Machine-learning estimates for known or invented materials (not first-principles results).

| Crystal | Symmetry | System | Method | Remark | (0/-) level's depth below the conduction band minimum [eV] |
|---|---|---|---|---|---|
| Ag2BeTiS4 | I-42m | P_S defect | ML-DD-RSH-CAM | further charges may be stable | 1.24 |
| ordered GaAs0.75P0.25 | I-42m | H_i defect | ML-r2SCAN with HSE06 band edges | further charges may be stable | 0.74 |
| LaNbO4 | C2/c | As_O defect | ML-HSE06 | further charges may be stable | 2.39 |
| CdCu2S3 | Cc | S on Cd's site | ML-DD-RSH-CAM | further charges may be stable | 0.69 |
| Mg2SiTe4 | Cmc21 | Te_Si defect | ML-r2SCAN with HSE06 band edges | further charges may be stable | 0.47 |
| AgHg2AlTe4 | I-42m | Y_Al defect | ML-r2SCAN+rVV10 with HSE06 band edges | further charges may be stable | 0.01 |
| BP | F-43m | P_i defect | ML-r2SCAN+rVV10 with HSE06 band edges | further charges may be stable | 0.62 |
| Sr2Si | Pnma | Na_Sr defect | ML-r2SCAN with HSE06 band edges | further charges may be stable | 0.79 |
| MnSc4S7 | Cm | V_Sc defect | ML-HSE06 | further charges may be stable | 1.31 |
| ordered In0.25Al0.75P | P-43m | Mg_In defect | ML-DD-RSH-CAM | further charges may be stable | 2.34 |
| K2MnF6 | P-3m1 | V_F defect | ML-HSE06 | further charges may be stable | 0.45 |
| Sr2SiO4 | P21/c | Al_Si defect | ML-HSE06 | further charges may be stable | 5.07 |
| Pb2ZrTiO6 | R3m | Nb on Zr's site | ML-HSE06 | further charges may be stable | 0.45 |
| hexagonal CsCdBr3 | - | Ag_Cd defect | ML-r2SCAN+rVV10 with HSE06 band edges | further charges may be stable | 2.92 |
| SiSe2 | Ibam | Br_Se defect | ML-HSE06 | further charges may be stable | 0.65 |
| Li2O | Fm-3m | interstitial Cu | ML-r2SCAN with HSE06 band edges | further charges may be stable | 0.73 |